# Surrogate-model predictions for real and hypothetical materials (not first-principles results)

compound; space group; case; functional; remark; result
Re(0001)/B-terminated aluminium diboride-structured ScB2(11−21) interface; -; -; ML-r²SCAN+rVV10; this method failed a lab check; interface separation energy 5.1 J m-2
AlTaO4; I41md; -; ML-r2SCAN; without LO-TO splitting; maximum zone-center phonon frequency (no LO-TO splitting) 885 cm-1
BaGe(AsO4)2; P1; at 300 K; ML-r2SCAN; -; lattice thermal conductivity κ_pure of isotopically pure material 2.4 W/(m K)
Ni3O5Sn; Pca2_1, #29; -; ML-r²SCAN+U+rVV10 and HSE06; -; ε_s 11
cubic Ag(111)/trigonal AgScSe2(0001) interface; -; -; ML-r²SCAN+rVV10 with HSE06 band edges; this method failed a lab check; electron injection barrier 0.9 eV
SnS2; P-3m1; (0001) surface, from the bulk band edges; ML-r²SCAN+rVV10; -; ionization potential (IP) 7.0 eV
Cr; Im-3m; dilute La solute; ML-r2SCAN; -; heat of solution with respect to the pure elemental solute 4.8 eV
cubic Pt(111) grown on rhombohedral RbLuO2(10-11), coincidence cell 2; -; -; ML-r²SCAN+rVV10; this method failed a lab check; work of separation per unit area 1.0 J m-2